Machine-learning estimates, not calculations

At the surrogate r²SCAN+rVV10 level, tetragonal SnF4(001) grown on tetragonal AlGaAs2(100) [zincblende (110)] shows an ideal work of separation (W_sep) of 1.15 J m⁻².

At the surrogate r²SCAN+rVV10 level, R-3c Ni3C(11-23) on Pmmn TaNi3(010) shows an ideal work of separation (W_sep) of 4.45 J m⁻².

At the surrogate r²SCAN+rVV10 level, Cmcm Pd3S(001) on R-3m NaLuS2(0001) (remark: this method failed a lab check: work of separation) shows an ideal work of separation (W_sep) of 1.12 J m⁻².

At the surrogate r²SCAN+rVV10 level, Fm-3m Co2MnGa(100) on Fm-3m Ag(110) shows an ideal work of separation (W_sep) of 2.88 J m⁻².

According to surrogate r²SCAN+rVV10, zinc-blende AgI(110) grown on orthorhombic La2TiO5(100) has an ideal work of separation (W_sep) of 0.63 J m⁻².

At the surrogate r²SCAN+rVV10 level, trigonal Ni2In3(01-11) grown on cubic Nb3Ge(110) shows an ideal work of separation (W_sep) of 3.26 J m⁻².

According to surrogate r²SCAN+rVV10, cubic CoGa(110) grown on cubic NbRuSb(100) (remark: this method failed a lab check: work of separation) has an ideal work of separation (W_sep) of 2.21 J m⁻².

According to surrogate r²SCAN+rVV10, P-421c Pd4Se(100) on Pm-3m HfRu(111) has an ideal work of separation (W_sep) of 4.9 J m⁻².

According to surrogate r²SCAN+rVV10, cubic Ta3Al2C(100) grown on cubic BeS(110) (remark: this method failed a lab check: work of separation) has an ideal work of separation (W_sep) of 1.32 J m⁻².

According to surrogate r²SCAN+rVV10, cubic GaAs(110) grown on tetragonal AlInP2(112) [zincblende (110)] has an ideal work of separation (W_sep) of 1.85 J m⁻².

At the surrogate r²SCAN+rVV10 level, cubic LaH2(110) grown on rhombohedral Bi(0001) shows an ideal work of separation (W_sep) of 1.02 J m⁻².

According to surrogate r²SCAN+rVV10, Pm-3m LaZn(111) on Pmmn Cu3Sn(100) has an ideal work of separation (W_sep) of 2.13 J m⁻².

At the surrogate r²SCAN+rVV10 level, Cmcm HfSi2(021) on P63/mmc Sr(10-10) shows an ideal work of separation (W_sep) of 1.96 J m⁻².

At the surrogate r²SCAN+rVV10 level, tetragonal TiAlN2(001) [rock salt (100)] grown on zircon-type CaCrO4(101) (remark: this method failed a lab check: work of separation) shows an ideal work of separation (W_sep) of 2.5 J m⁻².

According to surrogate r²SCAN+rVV10, AgMg(110) in contact with RhSi(001) (remark: this method has passed no lab check, and failed one on pairs that react) has a separation work of 2.4 J m⁻².

At the surrogate r²SCAN+rVV10 level, Im-3m Nb(110) on Cmcm TiSi2(010) shows an ideal work of separation (W_sep) of 4.49 J m⁻².

According to surrogate r²SCAN+rVV10, I41md NbP(101) on Immm V3B4(110) has an ideal work of separation (W_sep) of 3.56 J m⁻².

At the surrogate r²SCAN+rVV10 level, R-3m La2GeI2(0001) on I-42d CuAlS2(110) shows an ideal work of separation (W_sep) of 0.21 J m⁻².

According to surrogate r²SCAN+rVV10, B35 CoSn(0001) grown on trigonal CaI2(0001) (remark: this method failed a lab check: work of separation) has an ideal work of separation (W_sep) of 0.29 J m⁻².

At the surrogate r²SCAN+rVV10 level, hexagonal Tc(10-10) grown on hcp Er(10-11) shows an ideal work of separation (W_sep) of 3.79 J m⁻².

According to surrogate r²SCAN+rVV10, hexagonal Ru(10-10) grown on ReO3-type ScF3(110) (remark: this method failed a lab check: work of separation) has an ideal work of separation (W_sep) of 0.67 J m⁻².

According to surrogate r²SCAN+rVV10, rhombohedral PtTe(0001) grown on bct In(001) has an ideal work of separation (W_sep) of 0.72 J m⁻².

At the surrogate r²SCAN+rVV10 level, cubic Rb2S(110) grown on cubic GaP(110) shows an ideal work of separation (W_sep) of 0.71 J m⁻².

At the surrogate r²SCAN+rVV10 level, orthorhombic Fe3Al2Si4(010) grown on face-centered cubic Al(110) shows an ideal work of separation (W_sep) of 2.59 J m⁻².